# ML estimates for possibly hypothetical materials

Crystal  Space group  System  Theory  Surface formation energy [J/m2]
BaCaZn  Cmcm  (110) face  ML-r2SCAN+rVV10  0.50
SrHfO3  Pnma  (102) surface  ML-r²SCAN  1.44
CoCrSe4  P2/m  (111) face  ML-r2SCAN+rVV10  0.58
Sc16RhHf47  I4/mmm  (110) face  ML-r²SCAN  1.79
Sr6Ni3Hg3Ir2  R3m  (0001) face  ML-RPBE  0.27
SrCrTiO6  I4/mmm  (101) face  ML-r2SCAN+rVV10  0.58
CsZnPO4  P21/m  (30-1) face  ML-r²SCAN  0.32
Y3Pd4Al  R-3m  (01-18) face  ML-r²SCAN  1.11